# Machine-learning estimates

amorphous (Bi$_2$O$_3$)$_{0.527}$(PbO)$_{0.473}$ by ML-r2SCAN (remark: a learned potential made the glass) → static dielectric constant ε$_0$ 22.3
Cu (111) (Fm$\bar{3}$m) covered by NbRh$_3$ (110) (Pm$\bar{3}$m), coincidence cell 3 by ML-r²SCAN+rVV10 (remark: this method failed a lab check) → ideal work of separation (W$_{sep}$) 3.65 J m-2